Machine-learning estimates, not calculations

## aluminum arsenide, vacancy-mediated iodine diffusion on the arsenic sublattice, q=+1
ML-estimated DFT-r2SCAN results
migration barrier: 2.9 eV